Approximate values from a learned model for materials that may not exist:

CsCdBr3 (P63/mmc), interstitial F, in the growth that favours it most by ML-r²SCAN+rVV10 with HSE06 band edges (remark: further charges may be stable) => defect formation energy E^f for a mid-gap Fermi level 1.2 eV
Cd2HgO3 (R-3m), Li substituting for Hg (Li(Hg)) by ML-DD-RSH-CAM (remark: further charges may be stable) => (0/-1) thermodynamic transition level above the valence band edge 1.0 eV
RbKNaBP2 (P2) by ML-r²SCAN and r²SCAN+rVV10 => ion-clamped dielectric constant 4.2
KHoS2(0001) (R-3m)/TiSi(001) (Pnma) interface by ML-r²SCAN+rVV10 (remark: this method failed a lab check) => work of separation 0.3 J/m2
Pt(001)/α-cristobalite-type SiO2(111) by ML-r²SCAN+rVV10 with HSE06 band edges => n-type Schottky barrier 5.4 eV
RuAl(110) on Al-ended Ti2AlN(0001) (211 MAX structure) by ML-r²SCAN+rVV10 (remark: this method failed a lab check) => work of separation 4.1 J/m2
Zn5Se4S (R3m), N on S's site by ML-r²SCAN with HSE06 band edges (remark: further charges may be stable) => (0/-1) thermodynamic transition level above the valence band edge 0.1 eV
HfMnO6Sr2(110) surface (Fm-3m) by ML-r²SCAN+U => E_surf 1.6 J/m2
SnZr3O8 (P1), O migration by the vacancy mechanism, charge: -2, path: the easiest by ML-r²SCAN on a learned potential's paths => E_mig 0.8 eV
AsNd7O24Si6 (R3) by ML-HSE06 (remark: 4f levels left out) => predicted energy gap 5.4 eV
Mo–W glass (73 at.% Mo and 27 at.% W) by ML-r2SCAN (remark: a learned potential made the glass; the modulus is about 15% above a fully relaxed glass's) => Young's modulus of elasticity 186 GPa
Cd2CrInO5(10-10) surface (P63/mmc), from the bulk band edges by ML-HSE06 => E_vac − E_VBM 6.1 eV
FeIr2Si (Pmn21) by ML-r2SCAN (remark: without LO-TO splitting) => highest-frequency Γ mode without LO–TO splitting 384 cm^-1
amorphous Sb68Sn32 oxide by ML-r²SCAN+rVV10 (remark: a learned potential made the glass) => Young's modulus of elasticity 93 GPa
CsI3O13P2 (C2) by ML-r2SCAN => electron effective mass 2.1 m₀
Bi3SbSe6 (Cm), T/K = 300 by ML-r2SCAN => lattice thermal conductivity κl in the absence of isotopic disorder 1.0 W/(m·K)
amorphous Si83La10K7 oxide by ML-r²SCAN+rVV10 (remark: a learned potential made the glass) => energy of formation ΔEf -3.0 eV/atom
Ga3SbSe3 (Cm) by ML-r²SCAN and r²SCAN+rVV10 => ε(0) 12
LiMo6Na3Se8 (R-3) by ML-HSE06 => predicted energy gap 1.7 eV
AlGaAs2(100) (P-4m2) [zincblende (110)]/InGaAs2(100) (P-4m2) [zincblende (110)] interface by ML-r²SCAN+rVV10 (remark: this method failed a lab check) => work of separation 1.8 J/m2
MnCl2·H2O (Pnma) by ML-r²SCAN+rVV10 (remark: without LO-TO splitting) => highest-frequency Γ mode without LO–TO splitting 3678 cm^-1
Nb3Ni5Pt4Tl6 (P4/mmm) by ML-r2SCAN => E_form -0.2 eV/atom
NiO9Ru2Sr3(001) surface (C2/c), from the bulk band edges by ML-HSE06 => E_vac − E_VBM 5.6 eV
amorphous As34Si6Sb5S44Se11 by an ML model of a learned potential => volumetric mass density 3.2 g cm⁻³
Cu3LiRe6S8Te3 (R-3c) by an ML model of an optimally tuned hybrid with spin-orbit coupling => predicted energy gap 1.9 eV
amorphous As93Mo7 oxide by ML-r²SCAN+rVV10 (remark: a learned potential made the glass) => volumetric mass density 4.2 g cm⁻³
germanium (Fm-3m), Co at infinite dilution by ML-r2SCAN => heat of solution with respect to the pure elemental solute 0.9 eV
SnTe (Fm-3m), (100) surface by ML-r2SCAN => E_vac − E_VBM 4.2 eV
AsGaGeO (P3m1) by ML-r²SCAN and r²SCAN+rVV10 => ε(0) 11
AsMg6N2P (Imm2), Ge substituting for As (Ge(As)) by an ML model of the study of a defect (r²SCAN+rVV10, against HSE06's band edges) (remark: further charges may be stable) => defect formation energy at mid-gap under the most favorable growth conditions 1.0 eV
Ag6CaSr2 (P6/mmm) by ML-r2SCAN => plasma frequency ωp 5.1 eV
Nb2O8Sr3 (R-3) by ML-HSE06 => ion-clamped dielectric constant 3.2